A fitted model's guesses for possibly hypothetical materials (not simulated directly):

According to ML-r²SCAN+rVV10 and r²SCAN, SrSnGe4O11 (Fdd2) has a piezoelectric coefficient d33 maximized over crystal orientation of 6.5 pC/N.

According to ML-r²SCAN+rVV10 and r²SCAN, Zn2Ge2SbP3 (C2) has a piezoelectric coefficient d33 maximized over crystal orientation of 0.9 pC/N.

According to ML-r2SCAN, Rb5Ho4Si4O16Cl (I-4) has a piezoelectric coefficient d33 maximized over crystal orientation of 1.5 pC/N.

According to ML-r2SCAN, Rb2LiNbO4 (Cmc2_1) has a piezoelectric coefficient d33 maximized over crystal orientation of 7.5 pC/N.

According to ML-r2SCAN, Sr3ZnTi5O14 (P321) has a piezoelectric coefficient d33 maximized over crystal orientation of 1.8 pC/N.

According to ML-r²SCAN+rVV10 and PBEsol+U, BaMn3Ga5Ag3Te13 (Cm) has a piezoelectric coefficient d33 maximized over crystal orientation of 3.1 pC/N.

At the ML-r²SCAN+rVV10 and r²SCAN level, Al2In4SbAsS6 (Cm) shows a piezoelectric coefficient d33 maximized over crystal orientation of 8.6 pC/N.

According to ML-r²SCAN+U and HSE06, Y2AlGe3O12 (P3) has a piezoelectric coefficient d33 maximized over crystal orientation of 9.1 pC/N.

According to ML-r2SCAN, Li2GaAsS4 (I-4) has a piezoelectric coefficient d33 maximized over crystal orientation of 6.2 pC/N.

According to ML-r2SCAN, K5Nd4Si4O16F (I-4) has a piezoelectric coefficient d33 maximized over crystal orientation of 0.9 pC/N.

According to ML-r²SCAN+rVV10 and r²SCAN, Ge3RuSe12 (P1) has a piezoelectric coefficient d33 maximized over crystal orientation of 10.6 pC/N.

At the ML-r2SCAN level, SbO2H (Cc) shows a piezoelectric coefficient d33 maximized over crystal orientation of 32.9 pC/N.

At the ML-r2SCAN level, Ca3CdGe5O14 (P321) shows a piezoelectric coefficient d33 maximized over crystal orientation of 1.9 pC/N.

At the ML-r²SCAN+U and HSE06 level, CoZr2SnO6 (R3) shows a piezoelectric coefficient d33 maximized over crystal orientation of 20.9 pC/N.

According to ML-r2SCAN, Al5O3(PO4)3 (C2) has a piezoelectric coefficient d33 maximized over crystal orientation of 3.8 pC/N.

According to ML-r²SCAN+rVV10 and r²SCAN, Ge3TeSe2 (P3m1) has a piezoelectric coefficient d33 maximized over crystal orientation of 86.2 pC/N.

According to ML-r²SCAN+rVV10 and r²SCAN, Sn2O3(SO4) (Pmn2_1) has a piezoelectric coefficient d33 maximized over crystal orientation of 8.7 pC/N.

At the ML-r²SCAN+rVV10 and r²SCAN level, ordered ZnS0.5Se0.5 (R3m) shows a piezoelectric coefficient d33 maximized over crystal orientation of 0.8 pC/N.

According to ML-r²SCAN+rVV10 and r²SCAN, Zn3BeS4 (P-43m) has a piezoelectric coefficient d33 maximized over crystal orientation of 0.6 pC/N.

At the ML-r2SCAN level, Zn2InSbN4 (Imm2) shows a piezoelectric coefficient d33 maximized over crystal orientation of 3.6 pC/N.

According to ML-r²SCAN+rVV10 and r²SCAN, In2AlAsTe3 (Cm) has a piezoelectric coefficient d33 maximized over crystal orientation of 4.7 pC/N.

At the ML-r²SCAN+rVV10 and r²SCAN level, cadmium(II) selenide (P6_3mc) shows a piezoelectric coefficient d33 maximized over crystal orientation of 7.6 pC/N.

At the ML-r2SCAN level, yttrium oxytungstate (P2_12_12_1) shows a piezoelectric coefficient d33 maximized over crystal orientation of 2.9 pC/N.

At the ML-r²SCAN+rVV10 and r²SCAN level, In2AlPSe3 (Cm) shows a piezoelectric coefficient d33 maximized over crystal orientation of 5.7 pC/N.

At the ML-r²SCAN+U and HSE06 level, AlWMoO6 (Pc) shows a piezoelectric coefficient d33 maximized over crystal orientation of 1.4 pC/N.

At the ML-r2SCAN level, In3GaAl8P12 (P1) shows a piezoelectric coefficient d33 maximized over crystal orientation of 0.5 pC/N.

At the ML-r2SCAN level, TaO2F (Cc) shows a piezoelectric coefficient d33 maximized over crystal orientation of 18.2 pC/N.

At the ML-r2SCAN level, CaTi(AsO4)2 (I-4m2) shows a piezoelectric coefficient d33 maximized over crystal orientation of 6.0 pC/N.

At the ML-r²SCAN+rVV10 and r²SCAN level, InPO2S2 (C2) shows a piezoelectric coefficient d33 maximized over crystal orientation of 10.6 pC/N.

According to ML-r²SCAN+U and HSE06, AlVMoO6 (P4_2nm) has a piezoelectric coefficient d33 maximized over crystal orientation of 2.4 pC/N.

According to ML-r2SCAN, Fe2CaO3 (Imm2) has a piezoelectric coefficient d33 maximized over crystal orientation of 14.0 pC/N.

According to ML-r2SCAN, RhSi3P2 (P1) has a piezoelectric coefficient d33 maximized over crystal orientation of 1.1 pC/N.